formula & space group & functional & result \\
\hline
Sr₄HfN₄ & R3̄ & ML-r2SCAN meta-GGA & optical dielectric constant calculated with r2SCAN 5.46 \\
Ag₆MgF₈ & R3̄ & ML-HSE06 hybrid DFT & clamped-ion dielectric permittivity ε(∞) 3.14 \\
BaInC2OF11 & P-31c & ML-HSE06 hybrid DFT & clamped-ion dielectric permittivity ε(∞) 1.97 \\
Sr6Ti2Sn5O20 & Immm & ML-r2SCAN meta-GGA & optical dielectric constant calculated with r2SCAN 4.26 \\
Ca3ZnGe2O9 & P4212 & ML-HSE06 hybrid DFT & clamped-ion dielectric permittivity ε(∞) 3.40 \\
Sc₂Pa₃As₃O₁₈ & Immm & ML-r2SCAN meta-GGA & clamped-ion dielectric permittivity ε(∞) 4.45 \\
rubidium chromate & Pnma & ML-HSE06 hybrid DFT & clamped-ion dielectric permittivity ε(∞) 2.65 \\
Ba7Hg2Zn4Hf4S21 & Cmmm & ML-r2SCAN meta-GGA & optical dielectric constant calculated with r2SCAN 6.43 \\
BaSrSnSe4 & I4mm & ML-r2SCAN meta-GGA & clamped-ion dielectric permittivity ε(∞) 6.39 \\
Mn₂SnGeO₆ & C2/c & ML-r2SCAN+U and HSE06 & clamped-ion dielectric permittivity ε(∞) 3.71 \\
Tm6Al10ReHg3O31 & P3m1 & ML-HSE06 hybrid DFT & clamped-ion dielectric permittivity ε(∞) 4.19 \\
LiBaLuSe₃ & Cmcm & ML-HSEsol & clamped-ion dielectric permittivity ε(∞) 5.54 \\
Ag2CdSiSe2S2 & Fmm2 & ML-r2SCAN and r2SCAN+rVV10 & clamped-ion dielectric permittivity ε(∞) 6.51 \\
CsNaSb & P6₃/mmc & ML-r2SCAN meta-GGA & optical dielectric constant calculated with r2SCAN 7.31 \\
CaZnSeS & R3m & ML-r2SCAN meta-GGA & optical dielectric constant calculated with r2SCAN 4.97 \\
C₅H₈F₄N₂O & P2₁/c & ML-HSE06 hybrid DFT & clamped-ion dielectric permittivity ε(∞) 2.24 \\
Mn5MgO8 & C2/m & ML-HSE06 hybrid DFT & clamped-ion dielectric permittivity ε(∞) 4.55 \\
HfNO3F & P21/c & ML-r2SCAN meta-GGA & optical dielectric constant calculated with r2SCAN 3.35 \\
MnGe(SO₄)₃ & R3c & ML-r2SCAN+U and HSE06 & clamped-ion dielectric permittivity ε(∞) 2.55 \\
Cs₃MgH₅ & I4/mcm & ML-HSE06 hybrid DFT & clamped-ion dielectric permittivity ε(∞) 2.90 \\
bismuth selenobromide & R3 & ML-HSE06 hybrid DFT & clamped-ion dielectric permittivity ε(∞) 7.48 \\
Cs₃Sr₃GaP₄ & P6₃mc & ML-r2SCAN and r2SCAN+rVV10 & clamped-ion dielectric permittivity ε(∞) 6.13 \\
KNb₃O₆(TeO₃)₂ & R32 & ML-r2SCANh & clamped-ion dielectric permittivity ε(∞) 4.31 \\
BiGa₁₇O₁₈(AsO₄)₆ & P1 & ML-r2SCAN meta-GGA & optical dielectric constant calculated with r2SCAN 3.60 \\
RaSrCaMgSi2O8 & P3m1 & ML-HSE06 hybrid DFT & clamped-ion dielectric permittivity ε(∞) 3.06 \\
TiNbWO₅N & Cc & ML-r2SCANh & clamped-ion dielectric permittivity ε(∞) 8.7 \\
HgBe₂SeN₂ & Cmc2₁ & ML-HSE06 hybrid DFT & clamped-ion dielectric permittivity ε(∞) 7.25 \\
Cu3B7O13F & F-43c & ML-r2SCAN and HSE06 & clamped-ion dielectric permittivity ε(∞) 3.15 \\
PbLaAgSe3 & Cmcm & ML-HSE06 hybrid DFT & clamped-ion dielectric permittivity ε(∞) 8.9 \\
BaSb₂O₄ & C2/m & ML-r2SCAN and r2SCAN+rVV10 & clamped-ion dielectric permittivity ε(∞) 4.07 \\
BaAu₂SnSe₄ & I222 & ML-r2SCAN meta-GGA & optical dielectric constant calculated with r2SCAN 7.15 \\
Zn₃(YO₃)(PO₄) & Pna2₁ & ML-r2SCAN meta-GGA & optical dielectric constant calculated with r2SCAN 3.40 \\